ML-r²SCAN, quasi-harmonic to first order predicts that W₈Ca₇BaO₃₂ (P-4) has a mean linear thermal expansion at 300 K by r2SCAN of 13.2 10⁻⁶/K.
ML-r²SCAN, quasi-harmonic to first order predicts that Ba2LaSi4 (Immm) has a mean linear thermal expansion at 300 K by r2SCAN of 13.7 10⁻⁶/K.
ML-r²SCAN, quasi-harmonic to first order predicts that BeSc₂C₂ (I4/mmm) has a mean linear thermal expansion at 300 K by r2SCAN of 6.8 10⁻⁶/K.
ML-r²SCAN, quasi-harmonic to first order gives In₂MnPu (Cmcm) a mean linear thermal expansion at 300 K by r2SCAN of 18.6 10⁻⁶/K.
ML-r²SCAN, quasi-harmonic to first order gives Ga₃DyNd₂O₉ (Pnma) a mean linear thermal expansion at 300 K by r2SCAN of 8.2 10⁻⁶/K.
ML-r²SCAN+rVV10, quasi-harmonic to first order predicts that Cs2As2PbSe6O (C2/m) has a mean linear thermal expansion at 300 K by r2SCAN of 25.1 10⁻⁶/K.
ML-r²SCAN, quasi-harmonic to first order predicts that CoTbSi₃ (I4mm) has a mean linear thermal expansion at 300 K by r2SCAN of 9.9 10⁻⁶/K.
ML-r2SCAN predicts that Nb₂Er₂Si₃Te₃ (P-4) has a mean linear thermal expansion at 300 K of 10.2 ppm/K.
ML-r2SCAN gives WAu7 (P-6m2) a mean linear thermal expansion at 300 K of 15.6 ppm/K.
ML-r²SCAN, quasi-harmonic to first order predicts that Nb4ZnB (P4/mcc) has a mean linear thermal expansion at 300 K by r2SCAN of 6.7 10⁻⁶/K.
ML-r²SCAN, quasi-harmonic to first order predicts that Ti₂NaN₃ (Cmcm) has a mean linear thermal expansion at 300 K by r2SCAN of 8.0 10⁻⁶/K.
ML-r²SCAN, quasi-harmonic to first order gives Hf4PbO2 (P63/mmc) a mean linear thermal expansion at 300 K by r2SCAN of 8.8 10⁻⁶/K.
ML-r2SCAN gives Ba5MgBi6O19 (Cm) a mean linear thermal expansion at 300 K of 10.9 ppm/K.
ML-r2SCAN predicts that PoO2 (P42/mnm) has a mean linear thermal expansion at 300 K of 9.4 ppm/K.
ML-r2SCAN predicts that ordered Ga₀.₇₅Al₀.₂₅Sb (I-42m) has a mean linear thermal expansion at 300 K of 6.3 ppm/K.
ML-r2SCAN predicts that FeRhO₄H₂ (R3m) has a mean linear thermal expansion at 300 K of 6.6 ppm/K.